ML estimates:

| Formula | Symmetry | System | Method | Result |
|---|---|---|---|---|
| BaTeO₄ | I4₁/a | at 300 K | ML-r2SCAN | isotopically pure lattice thermal conductivity 2.11 W/(m K) |
| LaMn₂SbO₆ | R3 | at 300 K | ML-r2SCAN | isotopically pure lattice thermal conductivity 3.5 W/(m K) |
| KNiF3 | Pm-3m | at 300 K | ML-r2SCAN+U | isotopically pure lattice thermal conductivity 4.7 W/(m K) |
| In₈LiRa₂BS₁₆ | R3̄m | at 300 K | ML-r2SCAN | isotopically pure lattice thermal conductivity 0.89 W/(m K) |
| NaK₃P₂O₇ | C222₁ | - | ML-r2SCAN | mean lattice thermal conductivity with one isotope of each element at 300 K by the Boltzmann equation in r2SCAN 0.77 W/(m K) |
| SnMg₂SiN₄ | I4̄2m | - | ML-r2SCAN | mean lattice thermal conductivity with one isotope of each element at 300 K by the Boltzmann equation in r2SCAN 56 W/(m K) |
| H₉C₁₄S₃N₁₅ | P6₃/m | - | ML-r2SCAN | mean lattice thermal conductivity with one isotope of each element at 300 K by the Boltzmann equation in r2SCAN 1.56 W/(m K) |
| CaSO₄ | P3₁21 | at 300 K | ML-r2SCAN+rVV10 | isotopically pure lattice thermal conductivity 1.54 W/(m K) |